Sr$_4$SeS [Aem2] | ML-r2SCAN+rVV10 | reflectance R(λ$_{dip}$): 11.9 %
HfPd$_5$Mg$_2$ [I4/mmm] | ML-DFT-r2SCAN | optical absorption per unit volume of a small spherical particle in water between 400 and 700 nm: 11.6 μm²/μm³